Machine-learning estimates, not calculations

- Ta2C(0001)/LaRh(010) interface: estimated r2SCAN+rVV10 ideal work of separation 2.94 J/m^2
- SrMg2As2(0001)/Na3P(0001) interface: estimated r2SCAN+rVV10 ideal work of separation 0.72 J/m^2
- Pt(111) on Si-ended Mo3Si(110) (A15 structure): estimated r2SCAN+rVV10 (remark: this method has passed no lab check, and failed one on pairs that react) ideal work of separation 4.63 J/m^2
- BaMoO4(112)/ZnAs(100) interface: estimated r2SCAN+rVV10 ideal work of separation 0.47 J/m^2
- Pm-3m Ti3AlC(111) on P63/mmc Co(10-11): estimated r2SCAN+rVV10 ideal work of separation 4.8 J/m^2
- Co2Si(001)/WN(0001) interface: estimated r2SCAN+rVV10 ideal work of separation 5.89 J/m^2
- Ta2C(0001)/RbI(110) interface: estimated r2SCAN+rVV10 (remark: this method failed a lab check: work of separation) ideal work of separation 0.51 J/m^2
- HfB12(110)/SrMg(110) interface: estimated r2SCAN+rVV10 ideal work of separation 2.91 J/m^2
- Fm-3m Ir(110) on Fm-3m PtIn2(110): estimated r2SCAN+rVV10 ideal work of separation 3.62 J/m^2
- P4/mmm CoPt(001) on Fd-3m Si(100): estimated r2SCAN+rVV10 (remark: this method failed a lab check: work of separation) ideal work of separation 5.01 J/m^2
- Tl(0001)/fluorite-structured SrF2(111) stack: estimated r2SCAN+rVV10 (remark: this method failed a lab check: a work of adhesion's change between two substrates) ideal work of separation 0.3 J/m^2
- LaMg(110)/MgAl2C2(10-11) interface: estimated r2SCAN+rVV10 (remark: this method failed a lab check: work of separation) ideal work of separation 1.63 J/m^2